Estimates, from a fitted model

# ML-estimated band gap [eV]; ML-estimated formation enthalpy [eV/atom]
InS₂: 1.97 -0.58
Sb₀.₈Bi₀.₂SeI: 1.48 -0.29
Ti0.3Hf0.7ZrO4: 3.90 -3.68
Ag₃Er₂InSe₆: 1.57 -1.04
Rb₀.₉₂Cs₀.₀₈RuF₆: 2.54 -2.28
Li3Be3Tl2Sb5: 0.37 -0.21
CrNb₀.₉₅Ta₀.₀₅O₄: 2.43 -2.69
Zr3PtSe6I4Cl36: 2.14 -0.88
Cs₂H₄HgO₂S₂: 2.95 -0.94
Eu₂₄O₄₁V: 3.59 -3.38
SrTa2As2O11: 3.81 -2.48
CaHgSe₂: 1.77 -1.21
Hf₂O₇Sm₂ [Fm3̄m, cubic]: 4.97 -3.85
Cs₄HgI₆ [R3̄c, rhombohedral]: 3.34 -1.42
P₁.₆Sb₀.₄Se₃: 1.92 -0.16
As₃LiPbSe₆: 1.26 -0.35
Hf₀.₉₇Zr₀.₀₃SiO₄ [I4₁/amd, tetragonal]: 7.62 -3.56
Rb₂P₀.₇As₀.₃H₅O₆: 5.77 -1.63
Y3Cu0.96Tl0.04GeSe7: 1.86 -1.46
Cd₀.₁₅Zn₀.₈₅Se: 2.44 -0.84
Sb₀.₇Ir₀.₃In₃O₆: 2.61 -1.71
OSbTe₂Y: 0.62 -1.49
Mg3(PSe4)2: 2.32 -0.79
NbO₄: 2.93 -1.84